A fitted model's guesses for real and hypothetical materials.

Calculations on PdAlAg2 in #166 with ML-DFT-r2SCAN yield a plasmonic quality factor −ε1/ε2 at 633 nm of 2.30.
Calculations on MoCoGa3 in #63 with ML-DFT-r2SCAN yield a width of the hyperbolic region of 0.000 eV.
With ML-DFT-r2SCAN, we obtain for SrYHf3Ag4GeRh2 in #107 a stiffness coefficient c13 of 71 GPa.
With ML-r2SCAN+rVV10, we obtain for In(101) deposited on B-terminated YB2(0001) (remark: this method failed a lab check) a work of adhesion (capped at twice the metal surface energy) of 0.99 J/m2.
Calculations on RbRaTlPb5Cl14 in P4/nmm with ML-r2SCAN+rVV10 shifted to the HSE06 gap yield a direct absorption edge (α = 10 μm⁻¹) of 4.77 eV.
Calculations on SrBiCuO3 in #63 with ML-DFT-r2SCAN yield a bulk modulus under hydrostatic loading of 52 GPa.
With ML-DFT-r2SCAN, we obtain for La2FeAuN in #123 a worst-axis resistivity scaling figure of merit ρ0 × λ of 22.0 ×10⁻¹⁶ Ω m².
With ML-r2SCAN+rVV10, we obtain for cubic CsH(100)/orthorhombic GeSe(100) a minimum distance across the interface d_min of 2.52 Å.
With ML-DFT-r2SCAN, we obtain for Be2(BO3)I in R-3c a mean phonon frequency of 578 cm-1.
Calculations on Y5P4Te in I4/m with ML-r2SCAN+rVV10 yield a stiffness coefficient c13 of 37 GPa.
With ML-r2SCAN shifted to the HSE06 gap, we obtain for Li2Cr3Ag4H16Br8 in #5 a RI (long-wavelength limit) of 1.97.
With ML-DFT-r2SCAN, we obtain for Ca3AuAl3Ge2 in #189 an imaginary part of the interband dielectric function at 1.5 eV of 30.1.
Calculations on MgRhZn6 in #148 with ML-DFT-r2SCAN yield a T_vis of a 10 nm film of 18.9 %.
Calculations on the InP/AlAs interface on a (001) GaAs substrate with ML-HSE06 with spin–orbit coupling yield a predicted band gap Eg of AlAs of 1.97 eV.
With ML-r2SCAN+U and HSE06, we obtain for FrCrTeO6 in #5 a largest squared electromechanical coupling coefficient for thickness vibration of 0.71 %.
With ML-DFT-r2SCAN, we obtain for ordered Ba0.75Sr0.25Al in #123 a universal elastic anisotropy index of 0.91.